compound, space group, method, bulk over shear modulus
Ru₁₄SnNi₃Ba₇O₄₇, "Imm2, no. 44", ML-r²SCAN+U, 1.95
C₂₀H₁₆Cu₂N₄O₂₁Nb₈, "P1̄, no. 2", ML-r²SCAN+rVV10, 1.99
FeSrGeO₆, "P3̄1c, no. 163", ML-r2SCAN, 2.53
Ti2HgN, P63/mmc, ML-r2SCAN, 1.69
Co₄Sr₃BaF₁₂, "Pmma, no. 51", ML-r²SCAN+U, 2.48
Co₂TaZr, "Amm2, no. 38", ML-r2SCAN, 3.43
Cs3YGe2O7, C2/c, ML-r2SCAN, 2.01
Si₃GeSe₃O, "R3m, no. 160", ML-r²SCAN+rVV10, 1.63
BiPd, "Pmma, no. 51", ML-r²SCAN+rVV10, 4.37
Ta4GeCuC2, P-6m2, ML-r2SCAN, 2.47
NaYSiAu₂S₇, "P1, no. 1", ML-r²SCAN+rVV10, 2.53
CaZr3Mn24NiRh, P4mm, ML-r2SCAN, 1.31
Sn₃GaPd₄Sr₂, "P4̄m2, no. 115", ML-r2SCAN, 4.24
Al₄Pd₅Sc, "P4/mmm, no. 123", ML-r2SCAN, 3.16
Pd₂Rh₂Zn₃Si₄, "Immm, no. 71", ML-r2SCAN, 3.00
GaCoNiRh, Pmmm, ML-r2SCAN, 2.48
GaPr₃N, "P6₂22, no. 180", ML-r²SCAN+rVV10, 1.79
columbite-type Nb₂CdO₆, -, ML-r²SCAN+rVV10, 2.68
IrRhNiMn, "Pmmm, no. 47", ML-r2SCAN, 1.93
Zr3TiCe4, P3m1, ML-r2SCAN, 1.69
Ga₂Al₂MgBa₅Ge, "P6̄m2, no. 187", ML-r2SCAN, 1.66
Al₂GeO₆, "P4₂/mnm, no. 136", ML-r2SCAN, 1.69
Fe2PdS4, P-4m2, ML-r²SCAN+rVV10, 3.07
Rh₈Ru₂FeZn, "R3̄, no. 148", ML-r2SCAN, 2.07